Values estimated by a neural network for possibly hypothetical materials (not simulated directly).

crystal & symmetry & functional & hole mass [m_e] \\
\hline
Pb$_2$ZnSi$_2$O$_7$ & P4$_2$/mnm & ML-r2SCAN & 2.40 \\
PbIn2Br8 & C2/m & ML-r2SCAN+rVV10 & 2.54 \\
RaCaPdF$_6$ & C2 & ML-r2SCAN & 30.6 \\
O9H23Co3Si & P-1 & ML-r2SCAN+rVV10 & 31.4 \\
Rb$_6$ICl$_5$ & C2/m & ML-r2SCAN+rVV10 & 5.3 \\
Ca4Sb2S & I-42d & ML-r2SCAN+rVV10 & 0.49 \\
LiGeSe$_2$ & P2$_1$3 & ML-r2SCAN+rVV10 & 2.16 \\
Na$_3$Li$_2$NpS$_5$ & P2/c & ML-r2SCAN & 5.7 \\
RbSrAsCl$_6$ & P312 & ML-r2SCAN+rVV10 & 14.8 \\
C$_{14}$H$_{12}$N$_2$S$_4$ & P2$_1$/c & ML-r2SCAN+rVV10 & 6.3 \\
Cd$_2$VS$_3$F$_2$ & Pnma & ML-r2SCAN & 7.9 \\
LaGa3O6 & Pbca & ML-r2SCAN & 7.7 \\